{"compound": "Sc3ZrZn2C2", "space_group": "P3m1", "method": "ML-r²SCAN", "bulk modulus (K) [GPa]": 93}
{"compound": "NaLaO3", "space_group": "R-3", "system": "neutral O vacancy", "method": "ML-r²SCAN", "change in total supercell magnetisation on introducing a vacancy [μ_B]": -0.02}
{"compound": "triclinic AgMn3AlO8", "space_group": "P-1, triclinic", "method": "ML-HSE", "saturation magnetization [T]": 0.01}
{"compound": "TaB(001)/PtF4(110)", "method": "ML-r²SCAN+rVV10", "interfacial dipole shift [eV]": -4.4}
{"compound": "cubic Sc3IrO", "space_group": "Pm-3m, cubic", "method": "ML-r²SCAN", "cohesive energy with SOC [eV per atom]": 6.0}
{"compound": "monoclinic MgAuScTe3", "space_group": "P2_1/m, monoclinic", "method": "ML-r²SCAN", "ρ0λ along the best axis [×10⁻¹⁶ Ω m²]": 228}
{"compound": "monoclinic Ba2ScCl7", "space_group": "P2_1, monoclinic", "method": "ML-r²SCAN+rVV10", "calculated density [g cm⁻³]": 3.4}
{"compound": "tetragonal LaPt2AlS", "space_group": "P4/nmm, tetragonal", "method": "ML-r²SCAN", "−Re(ε)/Im(ε) at a wavelength of 633 nm": 0.1}
{"compound": "hexagonal ordered Sc2As0.75P0.25", "space_group": "P-6m2, hexagonal", "method": "ML-r²SCAN", "C44 [GPa]": 59}
{"compound": "Ba2TiSi2O8(100)/Xe(111)", "method": "ML-r²SCAN+rVV10", "interfacial dipole shift [eV]": -0.1}
{"compound": "trigonal ordered Mg0.5Cd0.5S", "space_group": "P3m1, trigonal", "method": "ML-r²SCAN", "ε_ion": 3.0}
{"compound": "monoclinic CaV2(SO4)2", "space_group": "C2/c, monoclinic", "method": "ML-r²SCAN+U", "saturation magnetization [T]": 0.01}